Estimates from a network trained on simulations (not first-principles results).

With ML-r²SCAN, we obtain for SrPd3Zn2 (space group P6/mmm, no. 191) a ħω_p of 5.18 eV.